Estimated by a model fitted to DFT

{"compound": "ZnGaInO4", "space_group": "P2/m", "system": "Va_Ga-As_Ga associate, ordered mixed crystal", "method": "ML-DFT-HSE06", "remark": "shallow levels aren't counted", "E(0/-) - E_VBM [eV]": 1.14}
{"compound": "2H-MoS2", "space_group": "P6_3/mmc", "system": "Va_S-Na_Mo associate", "method": "ML-estimated DFT-HSE06", "binding energy of the complex (isolated defects minus complex) for neutral pair from neutral constituents [eV]": 1.68}
{"compound": "hexagonal BN", "system": "Ni_i-P_B associate", "method": "estimated DFT-HSE06", "binding energy of the complex (isolated defects minus complex) for (P_B-Ni_i)[-] formed from P_B[-] + Ni_i[0] [eV]": 2.32}
{"compound": "β-Si3N4", "space_group": "P63/m", "system": "Ca on Si's site next to interstitial O", "method": "estimated DFT-HSE06", "binding energy of the complex (isolated defects minus complex) for neutral pair from neutral constituents [eV]": 1.66}
{"compound": "wurtzite GaN", "space_group": "P6_3mc", "system": "C_i-O_N associate", "method": "ML-estimated DFT-HSE06", "binding energy of the complex (isolated defects minus complex) for (O_N-C_i)[+] formed from O_N[+] + C_i[0] [eV]": 0.35}
{"compound": "HfO2", "space_group": "Pca2_1", "system": "Ti_Hf-P_Hf associate", "method": "ML-DFT-HSE06", "remark": "shallow levels aren't counted", "E_CBM - E(0/2-) [eV]": 1.75}
{"compound": "4H-SiC", "space_group": "P6_3mc", "system": "Cr_i-In_C associate", "method": "ML-DFT-HSE06", "binding energy of the complex (isolated defects minus complex) for neutral pair from neutral constituents [eV]": 2.09}
{"compound": "alpha-Al2O3", "space_group": "R-3c", "system": "I on O's site next to Ti on Al's site", "method": "ML-estimated DFT-HSE06", "binding energy of the complex (isolated defects minus complex) for (I_O-Ti_Al)[4+] formed from I_O[3+] + Ti_Al[+] [eV]": -0.68}